Values estimated by a neural network for possibly hypothetical materials (not calculations).

1. ZnBCN3 [P6_3/m], (0001) surface: ML-r2SCAN IP 5.68 eV
2. Y8Sc7AlO24 [P-1], (201) surface: ML-r2SCAN IP 6.32 eV
3. Zn2AlP5 [I-4], (100) surface: ML-r²SCAN+rVV10 IP 5.08 eV
4. Ag5InS4 [P21/m], (10-1) surface: ML-r2SCAN IP 5.44 eV
5. La2HfN2Te2 [I4/mmm], (101) surface: ML-r2SCAN IP 3.95 eV
6. Zr2Rh2BiSb [Pm], (10-2) surface: ML-r2SCAN IP 3.97 eV
7. Ra2SrAl4B2Se18 [Fmm2], (012) surface: ML-r2SCAN IP 5.19 eV
8. SrMgSiO4 [Pnma], (100) surface: ML-r2SCAN IP 4.27 eV
9. Mg2Sc2TeSe4 [P-3m1], (0001) surface: ML-r²SCAN+rVV10 IP 5.68 eV
10. RbLuO2 [P63/mmc], (0001) surface: ML-r2SCAN IP 1.64 eV
11. Ge10H17 [P-1], (110) surface: ML-r²SCAN+rVV10 IP 5.54 eV
12. As [Ia-3], (211) surface: ML-r2SCAN IP 5.08 eV
13. Y(NO3)3 [P21/c], (11-1) surface: ML-r2SCAN IP 8.18 eV
14. CuMg2Sb2S8 [C2/c], (100) surface: ML-r2SCAN IP 6.06 eV
15. SrHfTeO6 [P312], (0001) surface: ML-r2SCAN IP 5.16 eV
16. SnMo2O8 [P21/c], (001) surface: ML-r²SCAN+rVV10 IP 8.87 eV
17. Sr2ZnO3 [Immm], (101) surface: ML-r2SCAN IP 3.24 eV
18. AgNb2O6 [P2_1/c], (100) surface: ML-r2SCAN IP 7.09 eV
19. K2In2Te3 [C2/m], (20-1) surface: ML-r²SCAN+rVV10 IP 3.86 eV
20. C8H8O [P2_1/c], (014) surface: ML-r²SCAN+rVV10 IP 5.32 eV
21. In6Sb4Te3 [Imm2], (110) surface: ML-r²SCAN+rVV10 IP 5.07 eV
22. Sr3BP3 [P63/m], (11-20) surface: ML-r2SCAN IP 3.22 eV
23. ZnP [C2/m], (20-1) surface: ML-r2SCAN IP 4.39 eV
24. Ag2SnTeSe2 [Cmc2_1], (100) surface: ML-r²SCAN+rVV10 IP 5.37 eV
25. PtO2 [Pbcn], (110) surface: ML-r²SCAN+U IP 7.03 eV
26. Ag3TaSe2O2 [Pmn2_1], (001) surface: ML-r²SCAN+rVV10 IP 5.77 eV
27. LiCaAs [F-43m], (100) surface: ML-r²SCAN+rVV10 IP 3.55 eV
28. Sm2Ga2CN2O5 [P-3m1], (10-10) surface: ML-r2SCAN (remark: 4f levels left out) IP 5.38 eV
29. La2AlN3 [C2/c], (10-1) surface: ML-r²SCAN+rVV10 IP 3.17 eV
30. Bi2W3O12 [P2_1/c], (010) surface: ML-r2SCAN IP 7.51 eV
31. CsInSb4 [Pnma], (101) surface: ML-r2SCAN IP 3.48 eV
32. LaC6N9 [Cmcm], (221) surface: ML-r2SCAN IP 6.80 eV